Approximate values from a learned model for real and hypothetical materials

Compound & Space group & System & Functional & Remark & Result \\
\hline
ScGaSb2 & P-6m2 & - & ML-DFT (r2SCAN) & - & average linear thermal expansion coefficient at 300 K 10.7 ×10⁻⁶ K⁻¹ \\
LaSc10V3In5Ga9 & P4/mmm & - & ML-DFT (r2SCAN) & - & plasma frequency 2.07 eV \\
C$_3$GaNSi$_3$ & P$\bar{3}$, No. 147 & - & ML-DFT (r2SCAN) & - & predicted E$_g$ 2.22 eV \\
SiO$_2$/HfO$_2$ (amorphous, oxide dipole layer with Lu/Mg = 75/25) & - & - & ML-DFT (r2SCAN) & a learned potential made the glass; this method failed a lab check; the HfO2 is largely crystalline & ΔV$_T$ -0.264 V \\
AlGaSb$_2$(001) with an YZn overlayer & - & - & ML-DFT (r2SCAN) & - & γ$_{int}$ -0.72 J/m2 \\
GaIn$_3$P$_4$ & I$\bar{4}$2m, No. 121 & - & ML-HSEsol & - & enthalpy of formation -0.37 eV/atom \\
CoFeH$_2$O$_8$Zn$_2$ & C2/m, No. 12 & - & ML-hybrid DFT (HSE06) & - & predicted E$_g$ 2.37 eV \\
a-Zr$_{0.49}$Si$_{0.26}$Hf$_{0.18}$Ta$_{0.07}$O$_{2.035}$ & - & - & ML-r2SCAN+rVV10 & a learned potential made the glass & elastic modulus (E) 112 GPa \\
amorphous Si12Te57As31 & - & - & ML-r2SCAN with HSE06's shift & a learned potential made the glass; this method failed a lab check & predicted Tauc band gap 0.80 eV \\
Cd$_3$La$_4$Si$_2$ & P2/m, No. 10 & (10$\bar{2}$) face & ML-DFT (r2SCAN) & - & WF 3.07 eV \\
a-SiTiYO$_x$N$_y$ (Si:Ti:Y = 59:26:15, O:N = 70:30) & - & - & an ML model of a learned potential & - & ρ$_{mass}$ 3.40 g/cm3 \\
double perovskite strontium copper tellurate & - & - & ML-DFT (r2SCAN) & - & effective mass (holes) 2.04 mₑ \\
W & Pm-3n & dilute Cu solute & ML-DFT (r2SCAN) & - & dissolution energy from the elemental solute 1.23 eV \\
Al$_2$La$_8$Pd & C2/m, No. 12 & - & ML-DFT (r2SCAN) & - & shear modulus G 15.1 GPa \\
Co$_4$CrHf & F$\bar{4}$3m, No. 216 & - & ML-DFT (r2SCAN) & - & predicted E$_g$ 0.00 eV \\
AsS3Br4 & P4/nmm & (110) surface & ML-r2SCAN+rVV10 & - & ionization potential (IP) 6.28 eV \\
LaCu3As2 & C2/m & - & ML-DFT (r2SCAN) & - & predicted E$_g$ 0.00 eV \\
Ca$_3$SnO(110) [Pm$\bar{3}$m] on top of Rb$_2$O(111) [Fm$\bar{3}$m] & - & - & ML-r2SCAN+rVV10 & this method failed a lab check & work of separation 0.94 J/m2 \\
film of Ta(110) on PtSi(111) & - & - & ML-r2SCAN+rVV10 & this method failed a lab check & work of separation 4.13 J/m2 \\
amorphous SiO2/HfO2 with an oxide layer of 75% Ac and 25% Zr & - & - & ML-DFT (r2SCAN) & a learned potential made the glass; this method failed a lab check; the HfO2 is largely crystalline & ΔV$_T$ -0.507 V \\
ScAlN$_2$(100) [Pmc2$_1$] [wurtzite (11-20)] on top of Zn$_3$P$_2$(100) [P4$_2$/nmc], fit 2 & - & - & ML-r2SCAN+rVV10 & this method failed a lab check & work of separation 1.35 J/m2 \\
Al$_6$B$_5$Ba$_3$O$_{21}$Sc & C2/c, No. 15 & - & ML-hybrid DFT (HSE06) & - & predicted E$_g$ 6.45 eV \\
CH10BN3 & I41/amd & - & ML-r2SCAN+rVV10 & - & enthalpy of formation -0.28 eV/atom \\
film of Ag(111) on α-cristobalite-type SiO$_2$(101) & - & - & ML-r2SCAN+rVV10 with HSE06 band edges & - & n-type Schottky barrier height 3.64 eV \\